# Estimates from a network trained on simulations

With ML-r²SCAN, we obtain for TaFeRhAl in No. 216 a cohesive energy with spin-orbit coupling of 5.84 eV/atom.